Approximate values from a learned model for possibly hypothetical materials (not calculations)

Task: estimate the ML-r2SCAN+rVV10 result for AlBr2 (R3c).
Answer: me* (∥ ab) 1.0 m_e